Crystal & Space group & Functional & Estimated E$_{g}$ [eV] \\
\hline
B$_{2}$CaO$_{4}$ & R$\bar{3}$ & ML-HSE & 7.16 \\
Cd$_{3}$S$_{4}$Zn & I$\bar{4}$2m & ML-DD-RSH-CAM with spin-orbit coupling & 2.94 \\